Machine-learning estimates, not calculations

ML-r2SCAN+rVV10 run on Pnma CaSnO3(010) on Pa-3 SrN2O6(100) finished: work per unit area to separate the interface into two free surfaces = 0.6 J/m²
ML-r2SCAN+rVV10 run on monoclinic Ba2ZnO3(001) with a cubic CoCr2O4(100) overlayer finished: work per unit area to separate the interface into two free surfaces = 2.2 J/m²
ML-r2SCAN+rVV10 run on tetragonal TiAl3(001) with a tetragonal Ta2Si(101) overlayer finished: work per unit area to separate the interface into two free surfaces = 3.8 J/m²
ML-r2SCAN+rVV10 run on cubic Pd3Sn(111) with a hexagonal Ti(10-10) overlayer finished: work per unit area to separate the interface into two free surfaces = 3.92 J/m²
ML-r2SCAN+rVV10 run on tetragonal CaO2(001) with a cubic NbC(100) overlayer (remark: this method failed a lab check: work of separation) finished: work per unit area to separate the interface into two free surfaces = 1.55 J/m²
ML-r2SCAN+rVV10 run on Im-3m Mo(100) on R-3m KLaTe2(10-14) (remark: this method failed a lab check: work of separation) finished: work per unit area to separate the interface into two free surfaces = 1.47 J/m²
ML-r2SCAN+rVV10 run on cubic Al(111) with a cubic VN(100) overlayer finished: work per unit area to separate the interface into two free surfaces = 1.24 J/m²
ML-r2SCAN+rVV10 run on cubic ScSe(100) with an orthorhombic Y4C5(110) overlayer finished: work per unit area to separate the interface into two free surfaces = 1.16 J/m²
ML-r2SCAN+rVV10 run on I4/mmm In(001) on R-3m RbNdS2(10-11) (remark: this method failed a lab check: work of separation) finished: work per unit area to separate the interface into two free surfaces = 0.39 J/m²
ML-r2SCAN+rVV10 run on tetragonal V8N(110) with a cubic TiTc(100) overlayer finished: work per unit area to separate the interface into two free surfaces = 6.82 J/m²
ML-r2SCAN+rVV10 run on cubic CaF2(111) with a cubic V3Si(111) overlayer (remark: this method failed a lab check: work of separation) finished: work per unit area to separate the interface into two free surfaces = 1.48 J/m²
ML-r2SCAN+rVV10 run on hexagonal Er(10-10) with a hexagonal ScB2(10-11) overlayer finished: work per unit area to separate the interface into two free surfaces = 2.87 J/m²
ML-r2SCAN+rVV10 run on orthorhombic GeAsSe(001) with a tetragonal Co2B(110) overlayer (remark: this method failed a lab check: work of separation) finished: work per unit area to separate the interface into two free surfaces = 1.85 J/m²
ML-r2SCAN+rVV10 run on cubic AuZn(110) with an orthorhombic Ti6Ge5(010) overlayer finished: work per unit area to separate the interface into two free surfaces = 2.52 J/m²
ML-r2SCAN+rVV10 run on cubic GaP(111)A with a cubic ZnS(111)A overlayer finished: work per unit area to separate the interface into two free surfaces = 1.09 J/m²
ML-r2SCAN+rVV10 run on tetragonal LaOBr(001) with a cubic BeTe(110) overlayer finished: work per unit area to separate the interface into two free surfaces = 0.15 J/m²
ML-r2SCAN+rVV10 run on Cu3Au(111)–MoSi2(110) (molybdenum disilicide type) interface (remark: this method has passed no lab check, and failed one on pairs that react) finished: reversible work per unit area to separate the interface into two free surfaces = 3.12 J/m²
ML-r2SCAN+rVV10 run on orthorhombic PtGeSe(010) with a cubic TiPtSn(100) overlayer finished: work per unit area to separate the interface into two free surfaces = 2.1 J/m²
ML-r2SCAN+rVV10 run on Fm-3m LaMg3(110) on C2/m AlNbO4(110) (remark: this method failed a lab check: work of separation) finished: work per unit area to separate the interface into two free surfaces = 1.63 J/m²
ML-r2SCAN+rVV10 run on tetragonal Nb5Si3(110) with a cubic ScNi2(110) overlayer finished: work per unit area to separate the interface into two free surfaces = 4.49 J/m²
ML-r2SCAN+rVV10 run on Im-3m Nb(110) on Pmmn Cu3Sn(100) finished: work per unit area to separate the interface into two free surfaces = 3.38 J/m²
ML-r2SCAN+rVV10 run on Pm-3n V3Si(111) on P-3m1 Ni2In3(0001) finished: work per unit area to separate the interface into two free surfaces = 3.09 J/m²
ML-r2SCAN+rVV10 run on Pd(001)–LiNbO3(11−20) (lithium niobate type) interface (remark: this method failed a lab check: a work of adhesion's change between two substrates) finished: reversible work per unit area to separate the interface into two free surfaces = 1.04 J/m²
ML-r2SCAN+rVV10 run on P6/mmm TaB2(10-12) on P42/mnm MoO2(001) finished: work per unit area to separate the interface into two free surfaces = 2.8 J/m²